We used a machine-learned model to estimate what the named method would give for every value below; these are not calculations or measurements. Some random noise has been added.

The ML-predicted HSE06 result for the total binding energy of the dopant-decorated vacancy Zn3NV in germanium (remark: all defects neutral) is 4.2 eV.
Using ML-predicted r2SCAN+rVV10, we find that the relaxed adhesion energy (work per area to split the interface, minimized over which surface keeps the impurity) for GeO2(110) (rutile structure) coated with Os(0001), with 7.0e14 C atoms per square centimetre at the boundary (remark: this method failed a lab check: a work of adhesion's change between two substrates) is about 1.6 J/m².
For substitutional Mg on the Si site where Li (bcc) meets SiGe(110) (remark: an idealized interface), ML-predicted r2SCAN gives the bulk-to-interface segregation energy as -1.56 eV.
For the pairing energy (isolated neutral defects minus neutral pair, positive if bound) of a defect pair in SiGe, ordered as zinc blende (the real alloy is random) with the Mg_Ge substitutional defect next to Co substituting for Ge, ML-predicted HSE06 yields about 0.59 eV.
According to ML-predicted r2SCAN+rVV10, the relaxed separation work for an overlayer of Ni(111) on orthorhombic perovskite-type LaInO3(100) with O at a coverage of 0.18 ML at the buried interface (remark: this method failed a lab check: a work of adhesion's change between two substrates) equals 1.6 J/m².
Using ML-predicted r2SCAN, we find that the minimum segregation energy (interface minus semiconductor interior, at the most favourable site) for the WC/Si(111) heterointerface hosting interstitial O (remark: an idealized interface) is -0.40 eV.
Evaluating the relaxed work of separation (cost per unit area of detaching the film, with the impurity on the more favourable face) for the AgMg(110)-on-IrO2(100) (rutile structure) interface carrying H at 1 monolayer coverage (remark: this method has passed no lab check, and failed one on pairs that react) with ML-predicted r2SCAN+rVV10 gives 2.4 J/m2.
What does ML-predicted r2SCAN give for the relaxed work of separation (cost per unit area of detaching the film, with the impurity on the more favourable face) of Re(0001) deposited over Cl at an areal density of 11.0 nm^-2 on La2SiO5(-101) (X1 oxyorthosilicate structure) (remark: not checked against measurements)? 0.3 J/m2.
The ML-predicted HSE06 functional places the pair stabilization energy (energy saved by combining two neutral defects into a neutral complex) for bulk 2H-MoS2 with interstitial Cl sitting right next to the Fe_Mo substitutional defect at about 1.75 eV.
Next is Cd(0001) on MnP-type NiGe(111) with 7.4e14 O atoms per square centimetre between them (remark: this method has passed no lab check, and failed one on pairs that react), where ML-predicted r2SCAN+rVV10 puts the work of separation at 1.07 J/m².
We report the ML-predicted HSE06 binding energy for Bi on the Ge sublattice with a single Au interstitial as its nearest neighbour in SiGe, ordered as zinc blende (the real alloy is random) (remark: all defects neutral) as about 0.6 eV.
According to ML-predicted r2SCAN, the best-site segregation energy (interface minus semiconductor interior) for B on a host lattice site at the interface of Zr3Au on Si(110) (remark: an idealized interface) equals -0.5 eV.
